Machine-learning estimates, not calculations

When the C–Fe complex (C_Al–Fe_Al) in w-AlN is calculated with estimated HSE06 (remark: shallow levels aren't counted), the transition level above valence band (-1/-2) is 4.42 eV. When the Ge–vacancy complex (Ge_C–V_C) in 3C-SiC is calculated with ML-HSE06 (remark: shallow levels aren't counted), the transition level above valence band (+2/0) is 1.62 eV. We ran estimated HSE06 on the vacancy–Cu complex (V_N–Cu_i) in hexagonal GaN (remark: shallow levels aren't counted) and found that its transition level above valence band (+1/0) is 2.36 eV. When the As–Ta complex (As_Sn–Ta_Sn) in rutile SnO2 is calculated with ML-estimated HSE06 (remark: shallow levels aren't counted), the transition level above valence band (+2/0) is 2.28 eV. We ran ML-HSE06 on Be on Zr's site next to interstitial Na in HfZrO4 in Pc (an ordered alloy) (remark: shallow levels aren't counted) and found that its transition level above valence band (+2/+1) is 0.64 eV. We ran estimated HSE06 on the Mo–Cr complex (Mo_Zr–Cr_i) in baddeleyite (ZrO2) (remark: shallow levels aren't counted) and found that its transition level above valence band (0/-1) is 4.35 eV. We ran estimated HSE06 on the Nb–vacancy complex (Nb_Si–V_O) in alpha-quartz SiO2 in P3221 (remark: shallow levels aren't counted) and found that its transition level above valence band (+3/+1) is 1.67 eV. We ran ML-estimated HSE06 on Be on Si's site next to interstitial Fe in diamond cubic Si in Fd-3m (remark: shallow levels aren't counted) and found that its transition level above valence band (0/-1) is 0.36 eV.